ML-r²SCAN predicts that a neutral O vacancy in AgAlSeO (I212121) (O-rich) has a formation energy of 4.98 eV.